LiFeH3 (space group Pmm2) was studied in ML-r²SCAN, where its shear modulus G equals 51 GPa.
Within ML-r²SCAN, Y2MgAu4In (space group P4/mmm) is found to have a shear modulus G of 23.3 GPa.